ML estimates for materials that may not exist (not first-principles results).

ML-r²SCAN+rVV10 with HSE06 band edges run on Na(110) on CaO(001) (rock salt structure) finished: electron barrier height = 1.86 eV